Learned estimates of DFT results.

Na₃PO₄·3H₂O in R3 | ML-r2SCAN | transverse sound speed: 3.0 km/s
Sr₂H₂S in P3̄m1 | ML-r2SCAN | hole mass (in the ab plane): 0.7 m_e
Y₃Ni₂PdIn₃ in P6̄2m | ML-r2SCAN | sunlight absorbed by an opaque piece: 44 %
Si₁₂H₂₆N₂O₁₀ in P1̄ | ML-r2SCAN+rVV10 | bulk over shear modulus: 1.9